Machine-learning estimates, not calculations

I-43d Y2C3(110) on P-6m2 NbN(10-11) by ML-r²SCAN+rVV10 -> work per unit area to separate the interface into two free surfaces 2.8 J/m2
film of antimony (0001) on CuAl2-structured dinickel boride (101) by ML-r²SCAN+rVV10 (remark: this method has passed no lab check, and failed one on pairs that react) -> reversible work per unit area to separate the interface into two free surfaces 1.9 J/m2
tetragonal Ba<sub>2</sub>ZnN<sub>2</sub> (001)/cubic SiC<sub>2</sub>N<sub>4</sub> (100) by ML-r²SCAN+rVV10 -> work per unit area to separate the interface into two free surfaces 1.2 J/m2
cubic thorium monoselenide (100)/cubic aluminum (111) by ML-r²SCAN+rVV10 -> work per unit area to separate the interface into two free surfaces 1.5 J/m2
Cmcm Nb2B3(111) on Pnma Nb2C(100) by ML-r²SCAN+rVV10 -> work per unit area to separate the interface into two free surfaces 4.3 J/m2
orthorhombic ruthenium diphosphide (101)/cubic calcium sulfide (100) by ML-r²SCAN+rVV10 -> work per unit area to separate the interface into two free surfaces 0.8 J/m2
Fd-3m YIr2(110) on Pm-3m HfIr3(110) by ML-r²SCAN+rVV10 -> work per unit area to separate the interface into two free surfaces 5.6 J/m2
orthorhombic V<sub>2</sub>MoO<sub>8</sub> (010)/rhombohedral strontium cyanamide (11-20) by ML-r²SCAN+rVV10 -> work per unit area to separate the interface into two free surfaces 0.9 J/m2
trigonal hafnium ditelluride (0001)/tetragonal strontium bromide (100) by ML-r²SCAN+rVV10 (remark: this method failed a lab check: work of separation) -> work per unit area to separate the interface into two free surfaces 0.3 J/m2
orthorhombic zirconium disilicide (010)/cubic calcium fluoride (110) by ML-r²SCAN+rVV10 (remark: this method failed a lab check: work of separation) -> work per unit area to separate the interface into two free surfaces 1.3 J/m2
orthorhombic Y<sub>3</sub>Ge<sub>5</sub> (010)/tetragonal Ba<sub>2</sub>ZrO<sub>4</sub> (110) by ML-r²SCAN+rVV10 (remark: this method failed a lab check: work of separation) -> work per unit area to separate the interface into two free surfaces 1.4 J/m2
orthorhombic phosphorus (010)/cubic zinc sulfide (110) by ML-r²SCAN+rVV10 -> work per unit area to separate the interface into two free surfaces 0.2 J/m2
tetragonal PdHg (101)/rhombohedral B<sub>13</sub>C<sub>2</sub> (01-15) by ML-r²SCAN+rVV10 -> work per unit area to separate the interface into two free surfaces 2.2 J/m2
hexagonal SrPd<sub>5</sub> (10-10)/orthorhombic palladium monogermanide (011) by ML-r²SCAN+rVV10 -> work per unit area to separate the interface into two free surfaces 3.1 J/m2
Fm-3m Co2MnSi(111) on Pm-3m FeCo(110) by ML-r²SCAN+rVV10 -> work per unit area to separate the interface into two free surfaces 4.4 J/m2
cubic gallium nitride (111)B/tetragonal hafnium oxide (101) by ML-r²SCAN+rVV10 -> work per unit area to separate the interface into two free surfaces 2.8 J/m2